Machine-learned estimates follow: all values approximate what the named method would give, and none is a calculation or measurement. Some random noise has been added.

For interstitial S located at the Si(100)/GdSi2 boundary (remark: an idealized interface), the energy of segregation (dopant at the optimal interface site minus dopant in the semiconductor) at the ML-estimated r2SCAN level of theory is about -4.78 eV.
Our ML-estimated r2SCAN estimate of the segregation energy (minimum dopant energy over interface sites minus its energy within the semiconductor) for an interstitial C atom in the interfacial region of Zn/Si(110) (remark: an idealized interface) is about -1.7 eV.
Result for an extra Ni atom between lattice sites at the buried interface of Tl (hcp)-covered Si(100) (remark: an idealized interface), ML-estimated r2SCAN level, dopant segregation energy (positive if the dopant prefers the semiconductor interior to every interface site): -1.2 eV.
What does ML-estimated r2SCAN give for the interfacial segregation energy (energy at the preferred interface site, taking the semiconductor interior as zero) of Bi at a site normally held by Si at an interface site in the Ru (hcp)/SiGe(100) stack (remark: an idealized interface)? -0.6 eV.
[ML-estimated r2SCAN] The best-site segregation energy (interface minus semiconductor interior) for a single Au interstitial where Yb3Ge5 meets SiGe(100) (remark: an idealized interface) is about -3.5 eV.
With exchange and correlation described by ML-estimated r2SCAN, the dopant segregation energy (best interface site relative to the semiconductor interior, negative if the interface is preferred) for a single In atom replacing Ge at the Pd2Si (Fe2P type)/Ge(111) interface (remark: an idealized interface) is -1.5 eV.
ML-estimated r2SCAN | interstitial Cu where Ta2Si meets SiGe(100) (remark: an idealized interface) | dopant segregation energy (positive if the dopant prefers the semiconductor interior to every interface site) | about -2.07 eV
